Machine-learning estimates, not calculations

Compound; Symmetry; System; Theory; Remark; Result
4H-SiC; -; Ge_C–Ga_Si center; estimated HSE06 hybrid DFT; -; binding energy E_b (positive if bound) for neutral defects 0.85 eV
monoclinic HfO2; -; Si_Hf–Mn_Hf center; surrogate HSE06 hybrid DFT; shallow levels aren't counted; transition level ε(+1/0) measured from the VBM 1.19 eV
hexagonal GaN; -; W_Ga–In_Ga center; ML-predicted HSE06 hybrid DFT; shallow levels aren't counted; transition level ε(+3/+2) measured from the VBM 1.21 eV
diamond cubic Si; Fd-3m; Te on Si's site next to interstitial Co; ML-estimated HSE06 hybrid DFT; shallow levels aren't counted; transition level ε(+1/0) measured from the VBM 1.1 eV